Output of a DFT surrogate for known or invented materials (not first-principles results).

Formula & Symmetry & Functional & Young's modulus [GPa] \\
\hline
Li3NiO3 & Pnnm & ML-r2SCAN+U & 134 \\
Fe13Ti7O30 & P1 & ML-DFT-r2SCAN & 190 \\
TcI$_{2}$ & P$\bar{1}$ & ML-r2SCAN+rVV10 & 22.4 \\
Sr9Pr2Fe3Cu3Pd8 & C2/m & ML-DFT-r2SCAN & 53 \\
MnGeO$_{4}$ & I$\bar{4}$ & ML-DFT-r2SCAN & 34.3 \\
Y$_{4}$InS$_{2}$ & Cmcm & ML-DFT-r2SCAN & 100 \\
ErPdGe & Pnma & ML-DFT-r2SCAN & 141 \\
VCo4SiAgS10 & Cm & ML-DFT-r2SCAN & 104 \\
Na2ZnF5 & Immm & ML-DFT-r2SCAN & 55 \\
Rb$_{9}$Nb$_{3}$Te$_{4}$S$_{8}$ & Pnma & ML-r2SCAN+rVV10 & 20.3 \\
TiPdBe & P6$_{3}$/mmc & ML-DFT-r2SCAN & 158 \\
AuSc$_{35}$Sb$_{18}$P$_{18}$ & P3m1 & ML-DFT-r2SCAN & 116 \\
CrZn$_{2}$ & Fd$\bar{3}$m & ML-r2SCAN+rVV10 & 185 \\
V$_{5}$Ge$_{4}$S & R$\bar{3}$m & ML-DFT-r2SCAN & 214 \\
MnPdPtAl & I$\bar{4}$m2 & ML-DFT-r2SCAN & 153 \\
WBe2AlB12 & C2/c & ML-DFT-r2SCAN & 411 \\